Surrogate-model predictions

Calculations on an interstitial N atom complexed with H substituting for C (N_i–H_C) in beta-SiC with estimated hybrid DFT (HSE06) yield a complex binding energy for (H_C-N_i)^+ from H_C^0 + N_i^+ (positive if bound) of 3.44 eV. With ML-predicted hybrid DFT (HSE06), we obtain for Re substituting for Al complexed with F substituting for As (Re_Al–F_As) in AlAs a complex binding energy for (F_As-Re_Al)^2+ from F_As^+ + Re_Al^+ (positive if bound) of 0.7 eV. Calculations on Sb substituting for Ga complexed with Ge substituting for Ga (Sb_Ga–Ge_Ga) in GaN with ML-predicted hybrid DFT (HSE06) yield a complex binding energy for (Ge_Ga-Sb_Ga)^+ from Ge_Ga^+ + Sb_Ga^2+ + 2 e⁻ (positive if bound) of -0.43 eV. With ML-predicted hybrid DFT (HSE06), we obtain for Ga on Ca's site next to Zr on Ca's site in CaF2 in Fm-3m (remark: shallow levels aren't counted) a trap level Et − Ev (-/2-) of 9.1 eV. With ML-hybrid DFT (HSE06), we obtain for Na substituting for Hf complexed with Br substituting for O (Na_Hf–Br_O) in m-HfO2 a complex binding energy for neutral defects (positive if bound) of 6.58 eV. With surrogate hybrid DFT (HSE06), we obtain for Mg substituting for Ga complexed with K substituting for Ga (Mg_Ga–K_Ga) in GaAs a complex binding energy for (K_Ga-Mg_Ga)^0 from K_Ga^0 + Mg_Ga^- + h⁺ (positive if bound) of 0.44 eV. With ML-hybrid DFT (HSE06), we obtain for an interstitial K atom complexed with an interstitial Co atom (K_i–Co_i) in Si a complex binding energy for neutral defects (positive if bound) of 0.2 eV. With estimated DFT (r2SCAN), we obtain for interstitial Ru diffusion in InP (neutral) a migration barrier of 0.92 eV. Calculations on an interstitial Ni atom complexed with an interstitial Cu atom (Ni_i–Cu_i) in α-quartz GeO2 in P3121 with surrogate hybrid DFT (HSE06) (remark: shallow levels aren't counted) yield a trap level Et − Ev (2+/+) of 1.92 eV. Calculations on an interstitial vanadium atom complexed with La substituting for Al in AlN with ML-hybrid DFT (HSE06) yield a complex binding energy for (La_Al-vanadium_i)^3+ from La_Al^0 + vanadium_i^3+ (positive if bound) of 0.5 eV. With surrogate hybrid DFT (HSE06), we obtain for a vacant W site complexed with Te substituting for S (Va_W–Te_S) in 2H-WS2 a complex binding energy for (Te_S-Va_W)^2- from Te_S^0 + Va_W^2- (positive if bound) of 1.16 eV. With ML-hybrid DFT (HSE06), we obtain for Cd on Ga's site next to Si on Ga's site in β-Ga2O3 in C2/m (remark: shallow levels aren't counted) a trap level Et − Ev (+/0) of 0.64 eV. Calculations on an interstitial Li atom complexed with Sc substituting for Si (Li_i–Sc_Si) in alpha-quartz SiO2 with ML-estimated hybrid DFT (HSE06) (remark: shallow levels aren't counted) yield a trap level Et − Ev (0/2-) of 7.45 eV. Calculations on As on Hf's site next to La on Zr's site in HfZrO4 in Pc (an ordered alloy) with estimated hybrid DFT (HSE06) (remark: shallow levels aren't counted) yield a trap level Et − Ev (+/0) of 0.7 eV. With ML-estimated hybrid DFT (HSE06), we obtain for Se substituting for Ge complexed with O substituting for Ge (Se_Ge–O_Ge) in zinc-blende SiGe (ordered alloy) (remark: shallow levels aren't counted) a trap depth Ec − Et (2+/+) of 0.65 eV. Calculations on interstitial F diffusion in rutile TiO2 (+1 charge state) with estimated DFT (r2SCAN) yield a migration barrier of 1.58 eV. With ML-predicted DFT (r2SCAN), we obtain for vacancy-mediated O diffusion on the C sublattice in diamond-cubic C (neutral) a migration barrier of 6.14 eV. Calculations on an interstitial C atom complexed with P substituting for Si (C_i–P_Si) in hafnon (HfSiO4) with surrogate hybrid DFT (HSE06) (remark: shallow levels aren't counted) yield a trap level Et − Ev (5+/3+) of 1.97 eV. Calculations on Sb on Al's site next to Zn on La's site in rhombohedral LaAlO3 in R-3c with ML-hybrid DFT (HSE06) (remark: shallow levels aren't counted) yield a trap level Et − Ev (+/-) of 3.9 eV. Calculations on Nb on Cd's site next to S on Te's site in zinc-blende CdTe in F-43m with ML-estimated hybrid DFT (HSE06) yield a complex binding energy for (Nb_Cd-S_Te)^+ from Nb_Cd^+ + S_Te^0 (positive if bound) of 0.13 eV. With ML-predicted hybrid DFT (HSE06), we obtain for vacancy-mediated As diffusion on the O sublattice in θ-Al2O3 (+3 charge state) a migration barrier of 2.65 eV. Calculations on Sr migration by the vacancy mechanism in Y2O3 in Ia-3 (bixbyite, on Y's site, paired with a vacancy of Y, charge -4) with ML-estimated hybrid DFT (HSE06) yield a migration barrier of 2.63 eV. Calculations on Cd on Mg's site next to F on O's site in MgO in Fm-3m with estimated hybrid DFT (HSE06) yield a complex binding energy for neutral defects (positive if bound) of 1.05 eV. With ML-hybrid DFT (HSE06), we obtain for vacancy-mediated Be diffusion on the Zr sublattice in monoclinic ZrO2 (-6 charge state) a migration barrier of 1.91 eV. Calculations on an interstitial Na atom complexed with Se substituting for P (Na_i–Se_P) in GaP with estimated hybrid DFT (HSE06) yield a complex binding energy for neutral defects (positive if bound) of -0.12 eV. Calculations on vacancy-mediated Ga diffusion on the In sublattice in bixbyite In2O3 (-3 charge state) with ML-estimated hybrid DFT (HSE06) yield a migration barrier of 2.13 eV. With ML-predicted hybrid DFT (HSE06), we obtain for a substitutional Te impurity complexed with a substitutional As impurity (Te_Ge–As_Ge) in Ge (remark: shallow levels aren't counted) a trap level Et − Ev (2+/+) of 0.21 eV. Calculations on vacancy-mediated Ga diffusion on the N sublattice in orthorhombic Si2N2O (+1 charge state) with ML-estimated DFT (r2SCAN) yield a migration barrier of 4.01 eV. Calculations on O substituting for N complexed with Mn substituting for Si (O_N–Mn_Si) in beta-Si3N4 in P63/m with ML-hybrid DFT (HSE06) yield a complex binding energy for neutral defects (positive if bound) of 3.6 eV.